Values estimated by a neural network for materials that may not exist (not first-principles results):

formula & symmetry & system & functional & remark & result \\
\hline
tetragonal HfPd$_{2}$Ti$_{3}$ & P4mm & (110) surface & an ML model of the study of adsorption in HSE06 (starting from r2SCAN+rVV10's structures) & - & HSE06 ΔE$_{ads}$(S) -3.8 eV \\
tetragonal CInTi$_{2}$Zr & P4/mmm & (101) surface & ML-r2SCAN meta-GGA & - & work function φ 3.7 eV \\
rhombohedral TcTe$_{2}$ (technetium ditelluride) & R3m & Tc–Te exchange defect, charge: 0 & ML-r2SCAN+rVV10 & - & energy cost of swapping two nearby atoms 5.1 eV \\
anti-bixbyite magnesium phosphide & - & Al$_{Mg}$ & ML-r2SCAN with HSE06 band edges & further charges may be stable & (+/0) level relative to the valence band maximum 2.2 eV \\
huntite C$_{4}$CaMg$_{3}$O$_{12}$ & - & Li$_{Mg}$ & ML-HSE06 hybrid DFT & further charges may be stable & (0/-) level relative to the valence band maximum 0.8 eV \\
cubic SrGeF$_{6}$ (strontium hexafluorogermanate) & Fm-3m & - & ML-r2SCAN meta-GGA & - & heat of formation -3.3 eV atom⁻¹ \\
monoclinic Ca$_{2}$Lu$_{2}$O$_{9}$Si$_{2}$ & P2$_{1}$/c & - & ML-r2SCAN meta-GGA & - & electron effective mass 0.5 m0 \\
a-Ga–Te–Se (23 at.% Ga, 11 at.% Te and 66 at.% Se) & - & - & ML-r2SCAN+rVV10 & a learned potential made the glass & modulus of elasticity in tension 21 GPa \\
monolayer GaTe on NbSe2 & - & - & ML-r2SCAN+rVV10 with HSE06 band edges & this method failed a lab check & electron barrier height 1.7 eV \\
hexagonal In$_{3}$RbY$_{5}$ & P6$_{3}$/mcm & (0001) surface & ML-r2SCAN meta-GGA & - & work function φ 2.2 eV \\
Ia-3 Gd2O3(110) on P63/mmc Ru(10-11) & - & - & ML-r2SCAN+rVV10 & this method failed a lab check & work per unit area to separate the interface into two free surfaces 1.9 J/m2 \\
film of NiWO$_{4}$(010) on Ga$_{2}$Te$_{5}$(121) & - & - & ML-r2SCAN+rVV10 with HSE06 band edges & - & valence band discontinuity ΔE$_{v}$ (positive if higher in NiWO$_{4}$) -2.0 eV \\